Approximate values from a learned model for materials that may not exist (not simulated directly)

MnFe3O2N3 in P3m1, trigonal | ML-r²SCAN | hole mass 3.17 m_e
Hf3YN in Cmcm, orthorhombic, V_Hf[0] defect, in the hafnium-rich limit | ML-r²SCAN | defect formation energy 2.95 eV
La24Mg3Ni10Bi3 in Immm, orthorhombic | ML-r²SCAN | energy of formation -0.36 eV/atom
amorphous SiO2/HfO2 with an oxide layer of 75% Ag and 25% Tl | ML-r²SCAN (remark: a learned potential made the glass; this method failed a lab check; the HfO2 is largely crystalline) | threshold shift -0.967 V
TiAlNiIr in P-6, hexagonal | ML-r²SCAN | bulk modulus 206 GPa
amorphous Si0.36Sb0.38Se0.26 | ML-r2SCAN with HSE06's shift (remark: a learned potential made the glass; this method failed a lab check) | estimated Tauc gap 0.68 eV
(110) SnSe2 surface in Pbcn, orthorhombic, from the bulk band edges | ML-r²SCAN | ionization energy 6.10 eV
WC(10-10) deposited on NaCl(100) | ML-r2SCAN+rVV10 with HSE06 band edges (remark: this method failed a lab check) | electron barrier 4.37 eV
Pm-3m NiAl(110) on P212121 As2O5(100) | ML-r2SCAN+rVV10 with HSE06 band edges (remark: this method failed a lab check) | electron barrier -0.08 eV
NiFe2Cl6 in Pnn2, orthorhombic | ML-r2SCAN+U+rVV10 | mean electron mass 17.5 m_e
bcc Cr, dilute Y impurity | ML-r²SCAN | heat of solution from its element 3.23 eV
Pb2CuAsO4 in P1, interstitial Zn | an ML model of the study of a defect (r2SCAN, against HSE06's band edges) (remark: further charges may be stable) | defect's formation energy in mid-gap, under the growth that favours it 2.33 eV
Dy2Ta3Ge4 in Pnma, orthorhombic | ML-r2SCAN+rVV10 | energy of formation -0.75 eV/atom
(110) Si2Te3I2 surface in P-4, tetragonal | ML-r²SCAN | ionization energy 5.84 eV
Cu(001) on a spinel-structured ZnAl2O4(001) substrate | ML-r2SCAN+rVV10 with HSE06 band edges | electron barrier 2.42 eV
Al0.5625In0.4375As/AlAs interface (substrate: InP(110)) | ML-HSE06 + SOC (remark: this method failed a lab check) | hole barrier from the first layer into the second 0.11 eV
Ag2MnSnTe4 in Pmn21, orthorhombic, temp. 300 K | ML-r²SCAN | isotopically pure lattice thermal conductivity 1.06 W/(m K)
C2H8Li2N10O3 in P-1, triclinic | ML-r2SCAN+rVV10 | shear modulus 11.7 GPa
amorphous Zr0.57W0.43 | ML-r²SCAN (remark: a learned potential made the glass) | formation energy 0.25 eV/atom
Au5Mn2Fe3O10 in C2/c | ML-r2SCAN+U | shear modulus 47.9 GPa
La3IrPt2Zn3 in P-62m, hexagonal | ML-r²SCAN | bulk modulus 94 GPa
ScZr(CN3)(CN2) in P21/m | ML-r2SCAN+rVV10 | energy of formation -1.00 eV/atom
Er6ThTi6C3N2 in Pmmm, orthorhombic | ML-r²SCAN (remark: without LO-TO splitting) | top optical phonon 640 cm-1
BaZn2O3 in Immm, orthorhombic, Ho_Ba defect | ML-HSE (remark: further charges may be stable; 4f levels left out) | transition level above valence band (+1/0) 3.15 eV